According to ML-HSE06 + spin-orbit coupling, the AlxGa1−xP (x = 0.5625)/ZnS1−xTex (x = 0.4375) heterojunction, (110) orientation, at the in-plane lattice constant of GaAs (remark: this method failed a lab check) has an electron barrier from the first layer into the second of 0.23 eV.